Machine-learning estimates, not calculations

Formula  Functional  Remark  Work of separation [J m⁻²]
Pm-3m HfRu(110)/Fm-3m LiBr(100) stack  ML-estimated r2SCAN+rVV10  this method failed a lab check: work of separation  0.55
I4/mcm Zr2Ni(101) on Im-3m Ra(100)  ML-estimated r2SCAN+rVV10  -  1.25
Bi(0001)/BaO-terminated BaZrO3(001) stack  ML-estimated r2SCAN+rVV10  this method failed a lab check: a work of adhesion's change between two substrates  0.38
Pnnm CuSe2(010) on R-3c Fe2O3(01-12)  ML-estimated r2SCAN+rVV10  this method failed a lab check: work of separation  0.63
Pnma Ir2Si(001)/Immm CsO(011) stack  ML-estimated r2SCAN+rVV10  this method failed a lab check: work of separation  0.7
I4/mmm NbPd3(101)/P4/mmm TiAl(001) stack  ML-estimated r2SCAN+rVV10  -  4.44
Pm-3m NiAl(110)/R-3m NaYS2(10-14) stack  ML-estimated r2SCAN+rVV10  this method failed a lab check: work of separation  0.76
Pm-3m TbHg(100)/I-4 Zr3Te(100) stack  ML-estimated r2SCAN+rVV10  -  2.54
Im-3m V(111)/Pnma NdBO3(011) stack  ML-estimated r2SCAN+rVV10  this method failed a lab check: work of separation  1.86
Fm-3m Li3Sb(100)/P4_2/mnm GeO2(100) stack  ML-estimated r2SCAN+rVV10  -  1.2
Pnma PdSi(101)/Pmmn Cu3Al(021) stack  ML-estimated r2SCAN+rVV10  -  2.88
P213 RhSi(100) on P-6m2 ZrTe(11-20)  ML-estimated r2SCAN+rVV10  -  1.93
Fd-3m TiW(111) [bcc (111)]/R-3m CdCl2(0001) stack  ML-estimated r2SCAN+rVV10  this method failed a lab check: work of separation  1
Fm-3m Mg2Ge(110)/I-42d CuInS2(110) stack  ML-estimated r2SCAN+rVV10  -  1.08
Pm-3m ZrIr3(100)/P4_2/mnm MgF2(110) stack  ML-estimated r2SCAN+rVV10  this method failed a lab check: work of separation  0.94
P-6m2 MoC(10-10)/P4/nmm SmSF(001) stack  ML-estimated r2SCAN+rVV10  this method failed a lab check: work of separation  1.09
Pm-3m BaNbO3(100) on Cmcm TaB(010)  ML-estimated r2SCAN+rVV10  -  3.05
P6/mmm LaCu2(0001)/P3_112 V6C5(0001) stack  ML-estimated r2SCAN+rVV10  -  3.68
Fm-3m Co2MnSi(111) on Pnma NiSi(001)  ML-estimated r2SCAN+rVV10  -  4.31
P4/nmm CuMnAs(001) on P2/c YTaO4(001)  ML-estimated r2SCAN+rVV10  this method failed a lab check: work of separation  1.39
Pm-3m VTc(111)/Pnma SrTa2O6(101) stack  ML-estimated r2SCAN+rVV10  this method failed a lab check: work of separation  1.45
Pbcm PbO(100)/P4_2/mnm TiO2(101) stack  ML-estimated r2SCAN+rVV10  -  0.38
I4/mmm Gd2BiO2(001)/I4/m Nb5Se4(110) stack  ML-estimated r2SCAN+rVV10  -  2.05
Pm-3m CuAu3(110) on F-43m CdS(100)  ML-estimated r2SCAN+rVV10  this method failed a lab check: work of separation  1.36
I4/mmm In(001)/Fm-3m TaN(100) stack  ML-estimated r2SCAN+rVV10  -  1.14
P-6m2 WC(10-10)/Fm-3m CaTe(100) stack  ML-estimated r2SCAN+rVV10  this method failed a lab check: work of separation  0.8
Pm-3m BaMoO3(100)/R-3 Pd20Te7(01-12) stack  ML-estimated r2SCAN+rVV10  -  1.49
I4/mmm HfH2(101) on P-3m1 Sc2C(01-11)  ML-estimated r2SCAN+rVV10  -  1.95
Pnma GdGaO3(100)/F-43m GaN(110) stack  ML-estimated r2SCAN+rVV10  -  2.05
Im-3m Cr(100)/Fm-3m BaF2(110) stack  ML-estimated r2SCAN+rVV10  this method failed a lab check: work of separation  0.67
I4/mmm In(101)/R-3m RbDyO2(10-11) stack  ML-estimated r2SCAN+rVV10  this method failed a lab check: work of separation  0.46
Fm-3m TiN(100) on P-4m2 AlInP2(100) [zincblende (110)]  ML-estimated r2SCAN+rVV10  this method failed a lab check: work of separation  0.89